Estimates, from a fitted model

# ML-estimated elastic stiffness constant C12 [GPa]; ML-estimated formation enthalpy [eV/atom]; ML-estimated total thermal conductivity [W/(m K)]; ML-estimated Debye characteristic temperature [K]
Ga3FeBO7: 117 -2.20 3.53 521
Ge$_{0.97}$Sn$_{0.03}$O$_{2}$: 78 -1.94 25.4 524
Gd$_{3}$InGa$_{2}$Pd: 43.4 -0.76 9.5 238
GdP$_{3}$: 43.0 -0.90 3.14 325
Mg3Al2Si2.55Ge0.45O12: 110 -3.19 3.77 772
Li$_{2}$PdCl$_{4}$: 9.5 -1.53 1.59 240
RbRhSe2: 38.2 -0.80 2.23 240
SbTe: 22.3 -0.12 1.05 172